| Crystal | Space group | Case | Method | Surface formation energy [J/m2] |
|---|---|---|---|---|
| LiMn₂V₂₄Ni₁₆Ge₂₁ | Pmmm | (101) facet | ML-r2SCAN meta-GGA | 1.93 |
| CsRbTe₂O₅ | P6̄ | (101̄0) facet | ML-r2SCAN meta-GGA | 0.19 |
| LiHgAsO₄ | C2 | (001) facet | ML-r2SCAN meta-GGA | 0.46 |
| Y3Ag3Sb4 | I-43d | (310) surface | ML-r2SCAN meta-GGA | 0.89 |